Q: What does ML-r2SCAN+D3 give for a-Te₅₀Ge₂₅Si₂₅ (remark: a learned potential made the glass)?
A: The energy of formation per atom is 0.07 eV per atom.

Q: What does ML-DFT-r2SCAN give for Cu₄Pd₇Ni (#2)?
A: The ΔE_f is -0.05 eV per atom.

Q: What does ML-r2SCAN with hybrid band edges give for Sc₀.₈Mg₀.₂O₁.₄ on a 1L-WSe₂ substrate (remark: a learned potential made the glass; this method failed a lab check)?
A: The conduction band offset (insulator relative to the semiconductor) is 2.27 eV.

Task: estimate the ML-r2SCAN+rVV10 with HSE06 band edges result for Fd-3m MgCu2(111) on Pnma SrCO3(001), fit 2 (remark: this method failed a lab check).
Answer: electron injection barrier 1.41 eV

Q: What does ML-DFT-r2SCAN give for amorphous Hf43Te44Se13 (remark: a learned potential made the glass)?
A: The zero-frequency dielectric constant is 19.1.

Q: What does ML-r2SCAN+rVV10 give for amorphous Al56Si25B19 oxynitride with 13% N (remark: a learned potential made the glass)?
A: The ΔE_form is -2.73 eV per atom.

Task: estimate the ML-r2SCAN+U+rVV10 result for the (10-1) surface of P2Ti2O8(OH)2·H2O (P-1).
Answer: ionization potential (IP) 7.81 eV

Task: estimate the ML-DFT-HSE06 result for Tl4CoO8 (C2/m).
Answer: static ε_r 17.3